{"compound": "TcGe", "space_group": "P2₁3, #198", "method": "ML-r2SCAN", "formation energy [eV atom⁻¹]": -0.12}